Values estimated by a neural network for materials that may not exist (not calculations).

With ML-r²SCAN, we obtain for ordered Ba1.75Sr1.25WN4 (P2_1) an effective mass of electrons of 1.20 m0.

Calculations on GeSn7O16 (P2/m) (temperature: 300) with ML-r²SCAN yield an isotopically pure average lattice thermal conductivity at 300 K (r2SCAN, BTE) of 25.8 W m-1 K-1.

Calculations on the (01-12) surface of CoFe3Si4 (R3) with ML-r²SCAN yield a fluorine adsorption energy calculated with the r²SCAN functional of -1.15 eV.

With ML-r2SCAN with HSE06 band edges, we obtain for Ni2B on β-Ga2O3(001) (remark: this method failed a lab check) a Schottky barrier height for electrons of 0.57 eV.

Calculations on Sc5Ru4Ir (P4/mmm) with ML-r2SCAN+rVV10 yield an elastic shear modulus of 67 GPa.

Calculations on Ag9Ge2NO11 (P-4n2) with ML-r2SCAN+rVV10 yield a compression modulus of 83 GPa.

Calculations on ordered NiTe0.75S0.25 (P-1) with ML-r2SCAN+D4 yield a predicted energy band gap of 0.00 eV.

With ML-r²SCAN, we obtain for La4ScGa5 (P4/mmm) an orientation-averaged linear expansion coefficient α(300 K) of 14.2 ppm/K.

With ML-r2SCAN with HSE06 band edges, we obtain for Nb2AlC on AlSb(001) (remark: this method failed a lab check) a Schottky barrier height for electrons of 0.84 eV.

Calculations on Cl in the Al matrix (T = 650 K) with ML-r²SCAN yield an intergranular segregation free energy of -1.41 eV.

Calculations on Cr on the Sc site in ClOSc (Pmmn) with ML-HSE (remark: further charges may be stable) yield a transition level ε(0/+) measured from the VBM of 1.19 eV.

Calculations on In2Te5 (P2_12_12) with ML-r2SCANh yield a static relative permittivity of 23.9.

Calculations on Cs2GeRbSSe4 (C2/m) with ML-r2SCAN+rVV10 yield an isotopically pure average lattice thermal conductivity at 300 K (r2SCAN, BTE) of 0.39 W m-1 K-1.

Calculations on Ga6K2Se10Sn (C2/m) with ML-r2SCAN+rVV10 yield a predicted energy band gap of 1.72 eV.

With ML-r2SCAN+rVV10, we obtain for O16RhRu3VW3 (Pm) a formation energy from the elements of -1.85 eV/atom.

With ML-r²SCAN, we obtain for the (101) surface of C12H11N3O3 (P-1) (from the bulk band edges) an ionization potential (IP) of 5.68 eV.